Formula & Space group & Case & Functional & Remark & Result \\
\hline
Zn$_{5}$In$_{2}$Te$_{8}$ & I$\bar{4}$m2, no. 119 & - & ML-r2SCAN & - & formation energy per atom -0.5 eV atom⁻¹ \\
ScCoPt2 & P4/mmm & - & ML-r2SCAN & - & ω$_{p}$ 4.2 eV \\
Zr3Cu4Si2 on AlSb(001) & - & - & ML-r2SCAN & - & interface energy E$_{int}$ 0.7 J/m2 \\
NiAs(10$\bar{1}$0) contact to CdZnTe$_{2}$(001) [zincblende (100)] & - & - & ML-r2SCAN+rVV10 with HSE06 band edges & this method failed a lab check & n-type Schottky barrier 1.1 eV \\
Al$_{0.56}$B$_{0.44}$O$_{0.965}$N$_{0.357}$ glass & - & - & ML-r2SCAN & a learned potential made the glass & ε$_{s}$ 7.1 \\
RbCaCl$_{3}$ & I4/mcm, no. 140 & - & ML-r2SCAN and r2SCAN+rVV10 & - & ion-clamped dielectric constant 2.6 \\
Tb$_{2}$Zn$_{4}$Bi$_{3}$Ru(111) surface & P4/mbm, no. 127 & - & ML-r2SCAN & - & WF 3.9 eV \\
Mg3ZnO4 & Cm & Cl on O's site & ML-r2SCAN with HSE06 band edges & further charges may be stable & (0/+1) thermodynamic transition level above the valence band edge 4.2 eV \\
amorphous Sb16As22Ge14S29Te19 & - & - & ML-r2SCAN+D3 & a learned potential made the glass & formation energy -0.1 eV atom⁻¹ \\
NiV$_{3}$O$_{6}$ & R3, no. 146 & v$_{O}^{0}$, O-rich limit & ML-r2SCAN & - & formation energy E$_{f}$ 5.1 eV \\
La$_{2}$Tb$_{4}$Ge$_{3}$At$_{6}$ & P$\bar{1}$, no. 2 & - & ML-r2SCAN, quasi-harmonic to first order & - & r²SCAN orientation-averaged coefficient of linear thermal expansion at room temperature 15 ×10⁻⁶ K⁻¹ \\
CrNbO$_{4}$ & C2/m, no. 12 & - & ML-r2SCAN+U & - & electron effective mass 1.7 mₑ \\
Be$_{3}$SiPS$_{2}$Cl$_{3}$ & I2$_{1}$2$_{1}$2$_{1}$, no. 24 & - & ML-HSE06 & - & predicted electronic band gap 4.0 eV \\
CsTbO$_{2}$ & P6$_{3}$/mmc, no. 194 & V$_{O}$ & ML-DD-RSH-CAM & further charges may be stable; 4f levels left out & (0/+1) thermodynamic transition level above the valence band edge 5.0 eV \\
Cs$_{6}$V$_{4}$P$_{8}$O$_{27}$(110) surface & P4/m, no. 83 & - & ML-r2SCAN+U+rVV10 & - & VBM depth below vacuum 3.1 eV \\
SrCa$_{2}$MnPHF$_{4}$(001) surface & P4/nmm, no. 129 & - & ML-r2SCAN & - & specific surface energy 0.6 J/m2 \\